# Values estimated by a neural network for known or invented materials (not first-principles results)

Ga2AsSb(001) with a ReB2 overlayer by ML-r²SCAN => interface energy per unit area 2.61 J m⁻²